{"formula": "a-Si–Al–O–N (30 at.% Si, 12.3 at.% Al, 16.2 at.% O and 41.5 at.% N)", "xc": "ML-r2SCAN+rVV10", "remark": "a learned potential made the glass", "mass density [g/cm3]": 2.98}
{"formula": "a-Te–Si–O–N (35.6 at.% Te, 2.3 at.% Si, 34.8 at.% O and 27.3 at.% N)", "xc": "ML-r2SCAN+rVV10", "remark": "a learned potential made the glass", "mass density [g/cm3]": 5.09}
{"formula": "a-Hf–La–Zr–O–N (15.4 at.% Hf, 10.4 at.% La, 10 at.% Zr, 60.4 at.% O and 3.9 at.% N)", "xc": "ML-r2SCAN+rVV10", "remark": "a learned potential made the glass", "mass density [g/cm3]": 7.36}
{"formula": "a-Al–Si–O–N (26.5 at.% Al, 14.3 at.% Si, 40.8 at.% O and 18.3 at.% N)", "xc": "ML-r2SCAN+rVV10", "remark": "a learned potential made the glass", "mass density [g/cm3]": 2.99}
{"formula": "a-Si–Y–Zr–O (22.1 at.% Si, 6.9 at.% Y, 5.5 at.% Zr and 65.5 at.% O)", "xc": "ML-r2SCAN+rVV10", "remark": "a learned potential made the glass", "mass density [g/cm3]": 3.38}
{"formula": "amorphous As58W36Ti6 oxide", "xc": "ML-r2SCAN+rVV10", "remark": "a learned potential made the glass", "mass density [g/cm3]": 4.68}
{"formula": "a-AsS (atomic ratio As:S = 53:47)", "xc": "ML-r2SCAN+rVV10", "remark": "a learned potential made the glass", "mass density [g/cm3]": 3.44}
{"formula": "FeWP metallic glass (atomic ratio Fe:W:P = 43:36:21)", "xc": "ML-r²SCAN", "remark": "a learned potential made the glass", "mass density [g/cm3]": 12.16}
{"formula": "a-Si–Ba–O–N (37.4 at.% Si, 4.2 at.% Ba, 17.5 at.% O and 40.9 at.% N)", "xc": "ML-r2SCAN+rVV10", "remark": "a learned potential made the glass", "mass density [g/cm3]": 3.23}
{"formula": "a-Zr–La–Ti–O (22.4 at.% Zr, 6.9 at.% La, 5.2 at.% Ti and 65.5 at.% O)", "xc": "ML-r2SCAN+rVV10", "remark": "a learned potential made the glass", "mass density [g/cm3]": 5.47}
{"formula": "a-Si–Ti–Ta–O (23.5 at.% Si, 4.9 at.% Ti, 4.2 at.% Ta and 67.4 at.% O)", "xc": "ML-r2SCAN+rVV10", "remark": "a learned potential made the glass", "mass density [g/cm3]": 3.07}
{"formula": "a-In–Sn–O (38.1 at.% In, 1.6 at.% Sn and 60.3 at.% O)", "xc": "ML-r2SCAN+rVV10", "remark": "a learned potential made the glass", "mass density [g/cm3]": 6.89}
{"formula": "a-B–Si–Ti–O (31.7 at.% B, 5 at.% Si, 1.9 at.% Ti and 61.4 at.% O)", "xc": "ML-r2SCAN+rVV10", "remark": "a learned potential made the glass", "mass density [g/cm3]": 2.05}
{"formula": "FePbB metallic glass (atomic ratio Fe:Pb:B = 85:4:11)", "xc": "ML-r²SCAN", "remark": "a learned potential made the glass", "mass density [g/cm3]": 7.77}
{"formula": "amorphous Hf44Al28Ca15La13 oxynitride with 20% N", "xc": "ML-r2SCAN+rVV10", "remark": "a learned potential made the glass", "mass density [g/cm3]": 6.63}
{"formula": "a-Ca–Al–Si–O (16.9 at.% Ca, 13.2 at.% Al, 11.1 at.% Si and 58.8 at.% O)", "xc": "ML-r2SCAN+rVV10", "remark": "a learned potential made the glass", "mass density [g/cm3]": 2.84}
{"formula": "a-SiAsSeS (atomic ratio Si:As:Se:S = 6:11:73:10)", "xc": "ML-r2SCAN+rVV10", "remark": "a learned potential made the glass", "mass density [g/cm3]": 3.89}
{"formula": "a-Te–Ta–O (20.1 at.% Te, 11.3 at.% Ta and 68.6 at.% O)", "xc": "ML-r2SCAN+rVV10", "remark": "a learned potential made the glass", "mass density [g/cm3]": 6.25}
{"formula": "amorphous Ge22Sn12Te57S9", "xc": "ML-r2SCAN+rVV10", "remark": "a learned potential made the glass", "mass density [g/cm3]": 5.40}
{"formula": "CoFeYB metallic glass (atomic ratio Co:Fe:Y:B = 66:16:11:7)", "xc": "ML-r²SCAN", "remark": "a learned potential made the glass", "mass density [g/cm3]": 7.61}
{"formula": "amorphous Mg55Sb45 oxide", "xc": "ML-r2SCAN+rVV10", "remark": "a learned potential made the glass", "mass density [g/cm3]": 4.87}
{"formula": "amorphous S26In5Ge2Se67", "xc": "ML-r2SCAN+rVV10", "remark": "a learned potential made the glass", "mass density [g/cm3]": 3.82}
{"formula": "TiLaNb metallic glass (atomic ratio Ti:La:Nb = 45:38:17)", "xc": "ML-r²SCAN", "remark": "a learned potential made the glass", "mass density [g/cm3]": 6.03}
{"formula": "a-Hf–Zr–Ti–O (16.7 at.% Hf, 11.3 at.% Zr, 5.3 at.% Ti and 66.7 at.% O)", "xc": "ML-r2SCAN+rVV10", "remark": "a learned potential made the glass", "mass density [g/cm3]": 7.31}
{"formula": "amorphous Ni73Nb14Si13", "xc": "ML-r²SCAN", "remark": "a learned potential made the glass", "mass density [g/cm3]": 8.45}
{"formula": "a-GeSbP (atomic ratio Ge:Sb:P = 26:23:51)", "xc": "ML-r2SCAN+rVV10", "remark": "a learned potential made the glass", "mass density [g/cm3]": 4.28}
{"formula": "a-TiZrYN (atomic ratio Ti:Zr:Y:N = 60:14:10:16)", "xc": "ML-r²SCAN", "remark": "a learned potential made the glass", "mass density [g/cm3]": 4.98}
{"formula": "a-Zr–Sr–Al–O–N (19.5 at.% Zr, 18.6 at.% Sr, 7.2 at.% Al, 27.4 at.% O and 27.4 at.% N)", "xc": "ML-r2SCAN+rVV10", "remark": "a learned potential made the glass", "mass density [g/cm3]": 4.63}
{"formula": "a-Al–Si–Li–O (21 at.% Al, 11.5 at.% Si, 8.6 at.% Li and 58.8 at.% O)", "xc": "ML-r2SCAN+rVV10", "remark": "a learned potential made the glass", "mass density [g/cm3]": 2.64}
{"formula": "a-Ga–Zr–O–N (39.4 at.% Ga, 4.9 at.% Zr, 29.5 at.% O and 26.2 at.% N)", "xc": "ML-r2SCAN+rVV10", "remark": "a learned potential made the glass", "mass density [g/cm3]": 5.36}
{"formula": "a-KAsTeSe (atomic ratio K:As:Te:Se = 25:23:21:31)", "xc": "ML-r2SCAN+rVV10", "remark": "a learned potential made the glass", "mass density [g/cm3]": 4.55}
{"formula": "a-Ta–Al–P–O (18.1 at.% Ta, 7.4 at.% Al, 5.2 at.% P and 69.3 at.% O)", "xc": "ML-r2SCAN+rVV10", "remark": "a learned potential made the glass", "mass density [g/cm3]": 5.71}